## B2 Be2 Co1 H3 Pd3 Sb1 in Cmmm, No. 65
ML-HSE results
predicted band gap: 0.00 eV

## Pu1 Rb6 S2 Sc2 Se7 in P-1, No. 2
ML-HSE results
predicted band gap: 1.19 eV

## Al1 Cu1 O6 P2 in Fdd2, No. 43
ML-HSE results
predicted band gap: 4.34 eV

## H2 Mn1 O8 Se2 in P-1, No. 2
ML-HSE results
predicted band gap: 3.89 eV

## CsInTe2 in C2/c
ML-HSE results
predicted band gap: 2.27 eV

## CeScO3 in Pnma
ML-HSE results
predicted band gap: 3.84 eV

## SrSn2Te3 in Pmc21
ML-HSE results
predicted band gap: 0.86 eV

## Ca1 Cd2 Se3 in Imm2, No. 44
ML-HSE results
predicted band gap: 2.35 eV

## BiO(NO3) in Cmme
ML-HSE results
predicted band gap: 3.85 eV

## Al3 Au8 In1 Zn4 in P2_1/c, No. 14
ML-HSE results
predicted band gap: 0.00 eV

## Be1 Cl2 in P4_2/nmc, No. 137
ML-HSE results
predicted band gap: 6.66 eV

## Ag3 Na1 O32 Ta12 in P222, No. 16
ML-HSE results
predicted band gap: 3.75 eV

## Nd4TaGa9Sb8N6 in P4mm
ML-HSE results
remark: 4f levels left out
predicted band gap: 0.00 eV

## Ga2 O2 S3 Y1 in P-62c, No. 190
ML-HSE results
predicted band gap: 1.71 eV

## In2 S3 Se1 Y2 in P3m1, No. 156
ML-HSE results
predicted band gap: 1.26 eV

## Ge3 K8 O24 Si3 Sn4 in R-3c, No. 167
ML-evGW0 results
predicted band gap: 5.84 eV

## BaUSi2O8 in Cmcm
ML-HSE results
predicted band gap: 4.30 eV

## B1 La1 O12 S3 in C2/c, No. 15
ML-HSE results
predicted band gap: 7.43 eV

## Mo1 Ni5 Ru6 in P-62c, No. 190
ML-HSE results
predicted band gap: 0.00 eV

## Ba1 Cu1 O6 Pt1 in C2, No. 5
ML-HSE results
predicted band gap: 1.30 eV

## La1 N2 Sc1 in Imm2, No. 44
ML-GW (G₀W₀@r²SCAN) results
predicted band gap: 1.51 eV

## As2 Ni2 O7 in C2/m, No. 12
ML-DD-r²SCANH with spin-orbit coupling results
predicted band gap: 5.75 eV

## Hf3 Lu3 Se8 in P4_332, No. 212
ML-HSE results
predicted band gap: 0.00 eV

## Co2 Ni1 O6 in C2/m, No. 12
ML-HSE results
predicted band gap: 2.29 eV

## Fe2 Ge2 In1 O8 Y1 in C2/m, No. 12
ML-HSE results
predicted band gap: 1.90 eV

## Cu1 Ga1 Pd1 Pt1 in F-43m, No. 216
ML-HSE results
predicted band gap: 0.00 eV

## Cs2Hf2S3O3 in C2/c
ML-HSE results
predicted band gap: 3.30 eV

## Cr1 Mn1 N2 in P6_3/mmc, No. 194
ML-HSE results
predicted band gap: 0.08 eV

## F2 O5 Se2 in C2/c, No. 15
ML-HSE results
predicted band gap: 4.62 eV

## Mg1 O3 Si1 in P-31c, No. 163
ML-HSE results
predicted band gap: 7.76 eV

## HgAuON in Pca21
ML-HSE results
predicted band gap: 1.55 eV

## Y3Mg8Zn4C6N3 in P2/m
ML-HSE results
predicted band gap: 0.10 eV